Estimated by a model fitted to DFT

crystal; method; remark; result
cubic CoSi(110) on cubic SrMg(110); ML-predicted r2SCAN+rVV10; -; work of interfacial separation 2.26 J/m2
TiAl(101) deposited on KTaO3(110) (cubic perovskite type); ML-predicted r2SCAN+rVV10; this method failed a lab check: a work of adhesion's change between two substrates; work of separation (WoS) 1.62 J/m2
F-43m BAs(111)B on P63/mmc K3As(10-10); ML-predicted r2SCAN+rVV10; -; work of interfacial separation 1.23 J/m2
Pm-3n Nb3Pt(110) on Fm-3m Li2Se(110); ML-predicted r2SCAN+rVV10; this method failed a lab check: work of separation; work of interfacial separation 1.51 J/m2
Cmce Ga(001) on Fm-3m LiBr(100); ML-predicted r2SCAN+rVV10; this method failed a lab check: work of separation; work of interfacial separation 0.32 J/m2
cubic ZrC(100) on fcc Al(110); ML-predicted r2SCAN+rVV10; -; work of interfacial separation 2.4 J/m2
rhombohedral CuAlO2(11-20) on hexagonal MoSe2(0001); ML-predicted r2SCAN+rVV10; -; work of interfacial separation 0.5 J/m2
cubic CoGa(111) on hexagonal Pt2Si3(0001); ML-predicted r2SCAN+rVV10; -; work of interfacial separation 4.6 J/m2
rhombohedral PtTe(0001) on orthorhombic Sr2PdO3(001); ML-predicted r2SCAN+rVV10; this method failed a lab check: work of separation; work of interfacial separation 0.57 J/m2
anti-Ruddlesden–Popper Ca4Bi2O(001) on tetragonal NiF2(100); ML-predicted r2SCAN+rVV10; -; work of interfacial separation 1.02 J/m2
Pnma LaYO3(110) on R-3m B6As(0001); ML-predicted r2SCAN+rVV10; -; work of interfacial separation 2.79 J/m2
cubic LaMg(110) on monoclinic Y2Si2O7(110); ML-predicted r2SCAN+rVV10; this method failed a lab check: work of separation; work of interfacial separation 1.1 J/m2